ML estimates for real and hypothetical materials (not simulated directly)

ML-HSE run on (102)-oriented orthorhombic boron thiophosphate surface (space group P222, No. 16), from the bulk band edges finished: ionization potential = 6.66 eV
ML-r2SCAN, quasi-harmonic to first order run on monoclinic lithium triniobate (space group P2_1/c, No. 14) finished: r2SCAN-calculated average linear thermal expansivity at T = 300 K = 10.3 ×10⁻⁶ K⁻¹
ML-DD-RSH-CAM run on orthorhombic MgZnO2 (space group Pmc2_1, No. 26), substitutional Ho on the Zn site (Ho(Zn)) (remark: further charges may be stable; 4f levels left out) finished: charge-state transition level (1+/0) referenced to the VBM = 5.45 eV
ML-HSE06 with spin–orbit coupling run on In0.9375Ga0.0625As0.75P0.25/AlSb heterojunction on a (001) GaAs0.0625Sb0.9375 substrate (remark: this method failed a lab check) finished: conduction band discontinuity ΔEc (positive if higher in AlSb) = 1.25 eV
ML-r²SCAN run on W3Ca electrode on a-Al2O3 (remark: a learned potential made the glass; this method failed a lab check) finished: effective work function of the metal on the dielectric = 3.29 eV
ML-r2SCAN+rVV10 with HSE06 band edges run on film of tetragonal Ba2CaWO6(112) on tetragonal BiOBr(001) finished: valence band discontinuity ΔEv (positive if higher in Ba2CaWO6) = 0.50 eV
ML-r2SCAN+rVV10 run on a-Se68As27Ga5 (remark: a learned potential made the glass) finished: ρ = 4.42 g/cm^3
ML-r2SCAN+rVV10 with HSE06 band edges run on film of orthorhombic YAlO3(100) on SiC(110) [F-43m] finished: valence band discontinuity ΔEv (positive if higher in YAlO3) = -3.21 eV
ML-r2SCAN+rVV10 run on amorphous In72Sn23Hf5 oxide (remark: a learned potential made the glass) finished: E-modulus = 114 GPa
ML-HSE run on tetragonal K2Na4Os3Br15Cl3 (space group I4mm, No. 107) finished: estimated electronic band gap = 1.31 eV
ML-HSE06 with spin–orbit coupling run on GaSb/In0.625Al0.375P0.6875Sb0.3125 on InP(001) (remark: this method failed a lab check) finished: valence band discontinuity ΔEv (positive if higher in GaSb) = 0.82 eV
ML-HSE run on orthorhombic BaInF5 (space group P2_12_12_1, No. 19) finished: optical dielectric constant = 2.32
ML-r²SCAN run on Zn4Si5Ge5O24 (space group Cc) finished: mh = 8.2 m_0
ML-r²SCAN run on amorphous Hf52Si36Al12 oxide (remark: a learned potential made the glass) finished: ε(0) = 10.7
ML-r2SCAN+rVV10 with HSE06 band edges run on Pm-3m Pd3Sn(100) on P31c Si3N4(10-10) (remark: this method failed a lab check) finished: n-type Schottky barrier = 4.46 eV
ML-r2SCAN+rVV10 run on orthorhombic potassium tetraoxorhenate(VII) (space group Pbcn, No. 60), (101) surface finished: surface energy σ = 0.25 J m⁻²